Machine-learning estimates, not calculations

With ML-r²SCAN+rVV10, we obtain for the Cu(100)/YPtSb(100) interface (remark: this method failed a lab check: work of separation) a work of separation of 2.12 J m⁻².

With ML-r²SCAN+rVV10, we obtain for Cmcm TiSi2(021) on P-3m1 La2O3(01-11) (remark: this method failed a lab check: work of separation) a work of separation of 1.33 J m⁻².

With ML-r²SCAN+rVV10, we obtain for the V3Sb(100)/NiSb(0001) interface a work of separation of 3.9 J m⁻².

Calculations on Pm-3m TmMg(100) on I4/mmm Gd2BiO2(001) with ML-r²SCAN+rVV10 yield a work of separation of 3.18 J m⁻².

With ML-r²SCAN+rVV10, we obtain for the Nb3S4(11-20)/Ni3Si(100) interface a work of separation of 2.38 J m⁻².

Calculations on Pm-3m LaB6(111) on Pnma SrCaSi(101) with ML-r²SCAN+rVV10 (remark: this method failed a lab check: work of separation) yield a work of separation of 1.29 J m⁻².

With ML-r²SCAN+rVV10, we obtain for the YIr2(100)/ZnO(10-10) interface (remark: this method failed a lab check: work of separation) a work of separation of 2.77 J m⁻².

With ML-r²SCAN+rVV10, we obtain for the TiGa3(101)/monoclinic MoO2(100) interface a work of separation of 2.32 J m⁻².

Calculations on the Hf5Si3(0001)/CoGa(111) interface with ML-r²SCAN+rVV10 yield a work of separation of 4.54 J m⁻².

With ML-r²SCAN+rVV10, we obtain for the Ir2P(100)/NbBO4(110) interface (remark: this method failed a lab check: work of separation) a work of separation of 1.66 J m⁻².

With ML-r²SCAN+rVV10, we obtain for the RuAs2(010)/SrMnO3(110) interface a work of separation of 1.35 J m⁻².

Calculations on the Ta4N5(100)/Co2B(110) interface with ML-r²SCAN+rVV10 yield a work of separation of 4.35 J m⁻².

With ML-r²SCAN+rVV10, we obtain for the TlCl(110)/Ba2ZrO4(001) interface a work of separation of 0.59 J m⁻².

Calculations on the SrSnO3(001)/LaRhO3(001) interface with ML-r²SCAN+rVV10 yield a work of separation of 3.18 J m⁻².

Calculations on the SrSn2As2(0001)/Na(110) interface with ML-r²SCAN+rVV10 yield a work of separation of 0.62 J m⁻².

With ML-r²SCAN+rVV10, we obtain for the HfPdSn(110)/CuInO2(01-12) interface a work of separation of 2.31 J m⁻².

With ML-r²SCAN+rVV10, we obtain for the MoC(10-10)/GaSb(100) interface (remark: this method failed a lab check: work of separation) a work of separation of 1.77 J m⁻².

Calculations on the V3Si(100)/SrY2O4(001) interface with ML-r²SCAN+rVV10 (remark: this method failed a lab check: work of separation) yield a work of separation of 1.84 J m⁻².

With ML-r²SCAN+rVV10, we obtain for the NiAl(110)/La-terminated La2SiO5(010) interface (remark: this method failed a lab check: a work of adhesion's change between two substrates) a work of separation of 1.51 J m⁻².

With ML-r²SCAN+rVV10, we obtain for C2/m Pt3Si(11-1) on Pm-3m ScPt3(110) a work of separation of 3.8 J m⁻².

Calculations on the Gd2BiO2(101)/Ti2AlN(0001) interface with ML-r²SCAN+rVV10 yield a work of separation of 2.77 J m⁻².

Calculations on the Cu3Au(111)/Ru(0001) interface with ML-r²SCAN+rVV10 yield a work of separation of 4.14 J m⁻².

With ML-r²SCAN+rVV10, we obtain for the Zr(0001)/Ti-terminated Ti2SnC(0001) interface (remark: this method has passed no lab check, and failed one on pairs that react) a work of separation of 3.92 J m⁻².

With ML-r²SCAN+rVV10, we obtain for Fm-3m CeO2(111) on Pnma YF3(101) a work of separation of 1 J m⁻².

With ML-r²SCAN+rVV10, we obtain for the Ta(111)/Gd2BiO2(101) interface a work of separation of 2.7 J m⁻².

With ML-r²SCAN+rVV10, we obtain for Fm-3m Mg2Ge(110) on Fddd BaAu2P4(001) a work of separation of 1.45 J m⁻².

Calculations on the Re(0001)/YB4(001) interface with ML-r²SCAN+rVV10 yield a work of separation of 3.78 J m⁻².

With ML-r²SCAN+rVV10, we obtain for the Ni3S2(10-11)/TiRu(110) interface a work of separation of 3.02 J m⁻².

Calculations on the KErS2(0001)/CuInSe2(110) interface with ML-r²SCAN+rVV10 yield a work of separation of 0.28 J m⁻².

Calculations on the Rh(100)/LaCu2(10-11) interface with ML-r²SCAN+rVV10 yield a work of separation of 3.97 J m⁻².

Calculations on the trigonal SiO2(10-10)/RbTbS2(10-14) interface with ML-r²SCAN+rVV10 yield a work of separation of 1.46 J m⁻².

With ML-r²SCAN+rVV10, we obtain for the PtSn2(111)/Ni3S2(21-31) interface a work of separation of 0.86 J m⁻².